Estimates, from a fitted model

Columns: ML-estimated elastic modulus E [GPa]; ML-estimated energy of formation [eV/at.]; ML-estimated thermal conductivity κ [W/(cm K)]; ML-estimated melting point [K]
Ir0.43Nb0.57C: 366 -0.25 0.200 2300
Sb0.76As1.24: 73 -0.04 0.074 900
Ta0.85Nb0.15C0.98: 511 -0.74 0.454 3900
Fe0.87Ni0.13: 179 0.00 0.64 1600
Ti0.9Nb0.1C0.98: 470 -1.0 0.355 3200
Ti0.7V0.3C: 476 -0.8 0.269 2900
Ta0.56Mn0.44: 267 -0.14 0.156 2100
Eu3Y5O12: 173 -3.8 0.0457 2500
Sn0.95Al0.05: 48.7 -0.04 0.301 500
LaHo2VO7: 151 -3.5 0.0147 2000
Pr2Ti2O7: 218 -3.6 0.0176 2000
Li12Dy11Ge16: 120 -0.74 0.083 1600
Nd7TaSi2O9: 154 -3.1 0.0195 2200
PbRu0.43Sn0.57O3: 137 -1.4 0.0201 1400
Co2Si4Mo: 258 -0.40 0.272 1700
ZnH4Ge5N3: 53 -0.07 0.0459 760
Ti2Mn2Al3N: 235 -0.68 0.062 1700
Mo0.37W0.63C: 631 -0.23 0.96 3100
Ta0.08Mo0.92Ge: 301 -0.22 0.086 1900
SnSe3O4: 45.1 -0.9 0.0288 830
Ti2V8C9O: 403 -0.77 0.178 2600
CaZn3Zr4O12: 204 -3.2 0.0226 2000
ordered HfSn0.5Si0.5: 172 -0.69 0.211 2000
Dy3Nb0.41Ta0.59O7: 202 -3.7 0.0107 2400
LaSn3Sb12Pt6: 93 -0.51 0.0482 1200
Ba2DyNbBi2O9: 128 -2.7 0.0082 1600
Ta0.06V0.94C: 458 -0.56 0.307 3000
La2VNi9: 155 -0.25 0.100 1500
MgSnTe2S6: 42.7 -0.50 0.0105 840
W2Ag: 257 0.24 0.419 2200
HfNbSi2: 271 -0.78 0.205 2400
ordered KIn0.5Ga0.5O2: 95 -2.0 0.0454 1700